Surrogate-model predictions

| Formula | Method | Remark | Result |
|---|---|---|---|
| FeP₂(010) on ZnO(10-10) | ML-predicted r2SCAN+rVV10 | - | separation work 1.16 J/m2 |
| I41/amd WB(001) on F-43m TbNiSb(110) | ML-predicted r2SCAN+rVV10 | this method failed a lab check: work of separation | separation work 2.77 J/m2 |
| NiTe₂(0001) on Ti₃Al(0001) | ML-predicted r2SCAN+rVV10 | - | separation work 2.19 J/m2 |
| ThP(100) on AlP(110) | ML-predicted r2SCAN+rVV10 | this method failed a lab check: work of separation | separation work 0.96 J/m2 |
| trigonal La₂O₃(01-11) on Bi₂O₂Te(101) | ML-predicted r2SCAN+rVV10 | - | separation work 0.8 J/m2 |
| SrRuO₃(100) on GaAs(110) | ML-predicted r2SCAN+rVV10 | this method failed a lab check: work of separation | separation work 1.59 J/m2 |
| Al₃Sc(111)/VN(001) | ML-predicted r2SCAN+rVV10 | this method has passed no lab check, and failed one on pairs that react | ideal work of separation (W_sep) 1.87 J/m2 |
| Cu(100) on TiTc(111) | ML-predicted r2SCAN+rVV10 | - | separation work 3.36 J/m2 |
| I-42d ZnSnAs2(100) on P4/nmm BaHfN2(001) | ML-predicted r2SCAN+rVV10 | - | separation work 1.11 J/m2 |
| TiS₂(0001) on cubic C(111) | ML-predicted r2SCAN+rVV10 | - | separation work 1.46 J/m2 |
| Ti₅Si₄(100) on Mo₃Ge(111) | ML-predicted r2SCAN+rVV10 | - | separation work 4.52 J/m2 |
| DyH₂(111) on V(111) | ML-predicted r2SCAN+rVV10 | - | separation work 2.56 J/m2 |
| R3m NiS(11-20) on Im-3m W(111) | ML-predicted r2SCAN+rVV10 | - | separation work 3.5 J/m2 |
| SnF₄(001) on Sb₂Se₃(100) | ML-predicted r2SCAN+rVV10 | - | separation work 0.21 J/m2 |
| LaNi₂(111) on TaN(11-20) [P-6m2] | ML-predicted r2SCAN+rVV10 | - | separation work 3.47 J/m2 |
| CuSbS₂(001) on RbGeI₃(100) | ML-predicted r2SCAN+rVV10 | - | separation work 0.31 J/m2 |